Estimated by a model fitted to DFT

Crystal & Theory & Remark & Result \\
\hline
Lu(10-10) (P63/mmc)/TiAl3(001) (I4/mmm) interface & surrogate r2SCAN+rVV10 & - & work of separation per unit area 3.14 J/m² \\
Cu2GeTe3(101) (Imm2)/MoP(10-11) (P-6m2) interface & surrogate r2SCAN+rVV10 & - & work of separation per unit area 1.97 J/m² \\
Pm-3m YbHg(100) on Cmcm LaRh(010) & surrogate r2SCAN+rVV10 & - & work of separation per unit area 1.72 J/m² \\
Nd(0001) (P63/mmc)/Nb3Sn(100) (Pm-3n) interface & surrogate r2SCAN+rVV10 & - & work of separation per unit area 2.77 J/m² \\
ScSb(100) (Fm-3m)/YCo5(0001) (P6/mmm) interface & surrogate r2SCAN+rVV10 & - & work of separation per unit area 2.58 J/m² \\
FePt(101) (P4/mmm)/Sb2TeSe2(0001) (R3m) interface & surrogate r2SCAN+rVV10 & this method failed a lab check: work of separation & work of separation per unit area 1.09 J/m² \\
PdCoO2(01-15) (R-3m)/IrGe(011) (Pnma) interface & surrogate r2SCAN+rVV10 & - & work of separation per unit area 2.39 J/m² \\
CuBr(111)A (F-43m)/Li3Sb(111) (Fm-3m) interface & surrogate r2SCAN+rVV10 & - & work of separation per unit area 0.74 J/m² \\
Pnnm PtGe2(010) on Pm-3m KZnF3(100) & surrogate r2SCAN+rVV10 & this method failed a lab check: work of separation & work of separation per unit area 0.56 J/m² \\
P63/mmc Hf(10-11) on Fm-3m NdSe(100) & surrogate r2SCAN+rVV10 & - & work of separation per unit area 1.93 J/m² \\
LiO(11-20) (P63/mmc)/GeSe(001) (Pnma) interface & surrogate r2SCAN+rVV10 & - & work of separation per unit area 0.51 J/m² \\
CrB(010) (Cmcm)/SnSe(010) (Cmcm) interface & surrogate r2SCAN+rVV10 & this method failed a lab check: work of separation & work of separation per unit area 2.1 J/m² \\
TiTc(110) (Pm-3m)/CaI2(0001) (P-3m1) interface & surrogate r2SCAN+rVV10 & this method failed a lab check: work of separation & work of separation per unit area 0.29 J/m² \\
V8N(110) (P42/mnm)/Gd2BiO2(001) (I4/mmm) interface & surrogate r2SCAN+rVV10 & - & work of separation per unit area 3.18 J/m² \\
Hf2Ge(112) (I4/mcm)/TiRu(100) (Pm-3m) interface & surrogate r2SCAN+rVV10 & - & work of separation per unit area 4.66 J/m² \\
ZrMo2(100) (Fd-3m)/BN(0001) (P63/mmc) interface & surrogate r2SCAN+rVV10 & this method failed a lab check: work of separation & work of separation per unit area 0.8 J/m² \\
Sr(0001) (P63/mmc)/CaGeN2(001) (I-42d) interface & surrogate r2SCAN+rVV10 & this method failed a lab check: work of separation & work of separation per unit area 1.89 J/m² \\
Pbam Ru5Si3(100) on P4/mmm PdHg(101) & surrogate r2SCAN+rVV10 & - & work of separation per unit area 2.8 J/m² \\
LaRu2(110) (Fd-3m)/GdGaO3(100) (Pnma) interface & surrogate r2SCAN+rVV10 & this method failed a lab check: work of separation & work of separation per unit area 2.32 J/m² \\
Nb(111) (Im-3m)/Pt(110) (Fm-3m) interface & surrogate r2SCAN+rVV10 & - & work of separation per unit area 6.64 J/m² \\
V(110)–TaC(110) (rock salt structure) interface & surrogate r2SCAN+rVV10 & this method has passed no lab check, and failed one on pairs that react & interface separation energy 5.59 J/m² \\
Mn2Au(110) (I4/mmm)/Tb2O2Te(102) (I4/mmm) interface & surrogate r2SCAN+rVV10 & this method failed a lab check: work of separation & work of separation per unit area 1.2 J/m² \\
Cr3Si(110) (Pm-3n)/Ba2ZnAs2(010) (Ibam) interface & surrogate r2SCAN+rVV10 & this method failed a lab check: work of separation & work of separation per unit area 1.73 J/m² \\
FeAl3Si2(100) (Pbcn)/TeO3(11-20) (R-3c) interface & surrogate r2SCAN+rVV10 & this method failed a lab check: work of separation & work of separation per unit area 5.26 J/m² \\